Calculated results with some random noise added

Formula & Symmetry & System & Theory & Remark & Result \\
\hline
monoclinic HfO2 & P21/c & Sn on Hf's site next to Sr on Hf's site & approximate HSE06 & the host may rearrange around Sn_Hf–Sr_Hf(+1); a lower state of Sn_Hf–Sr_Hf(+1) may be missing; the host may rearrange around Sr_Hf(+1) & pairing energy (Sn_Hf^{×} + Sr_Hf^{•} ⇌ (Sn_Hf-Sr_Hf)^{•}, positive = bound) 0.49 eV \\
wurtzite GaN & P63mc & Ge on Ga's site next to interstitial N & approximate HSE06 & - & pairing energy (neutral defects, positive = bound) 1.42 eV \\